| formula | symmetry | functional | modulus of rigidity [GPa] |
|---|---|---|---|
| Ta2V7Mo7 | P21/m | ML-r2SCAN | 65 |